Estimates for ideal, clean interfaces

Formula & Functional & Remark & Result \\
\hline
film of orthorhombic Zr$_{3}$AlN (010) on anti-ThCr2Si2-type La$_{2}$BiO$_{2}$ (101) & ML-estimated r2SCAN+rVV10 & - & separation work 2.5 J/m2 \\
P4/mmm FePt(001) on Pbcn Rh2S3(100) & ML-estimated r2SCAN+rVV10 & this method failed a lab check: work of separation & separation work 2.9 J/m2 \\
Cu(001) on SrF2(110) (fluorite structure) & ML-estimated r2SCAN+rVV10 & this method failed a lab check: a work of adhesion's change between two substrates & ideal work of separation (W$_{sep}$) 0.4 J/m2 \\
film of orthorhombic Bi$_{2}$GeO$_{5}$ (100) on hexagonal InN (10$\bar{1}$0) & ML-estimated r2SCAN+rVV10 & - & separation work 1.9 J/m2 \\
film of cubic SnF$_{3}$ (110) on monoclinic SrBiO$_{3}$ (010) & ML-estimated r2SCAN+rVV10 & - & separation work 1.8 J/m2 \\
film of rhombohedral Bi$_{3}$Se$_{4}$ (0001) on B1 TbTe (100) & ML-estimated r2SCAN+rVV10 & - & separation work 0.8 J/m2 \\
film of tetragonal Mo$_{3}$B$_{2}$ (100) on MAX-phase V$_{2}$GaC (10$\bar{1}$0) & ML-estimated r2SCAN+rVV10 & - & separation work 3.3 J/m2 \\
film of tetragonal Hf$_{2}$Ge (112) on face-centered cubic Rh (110) & ML-estimated r2SCAN+rVV10 & - & separation work 5.3 J/m2 \\
film of tetragonal Ag$_{2}$BaGeS$_{4}$ (001) on cubic Ag$_{2}$O (100) & ML-estimated r2SCAN+rVV10 & - & separation work 1.4 J/m2 \\
film of hexagonal Sr (10$\bar{1}$1) on hexagonal Nb$_{2}$GaC (0001) & ML-estimated r2SCAN+rVV10 & - & separation work 2 J/m2 \\
BaO (001)–TiN (001) interface & ML-estimated r2SCAN+rVV10 & this method failed a lab check: a work of adhesion's change between two substrates & ideal work of separation (W$_{sep}$) 0.8 J/m2 \\
film of cubic Ir (111) on trigonal GaPO$_{4}$ (10$\bar{1}$0) & ML-estimated r2SCAN+rVV10 & this method failed a lab check: work of separation & separation work 0.8 J/m2 \\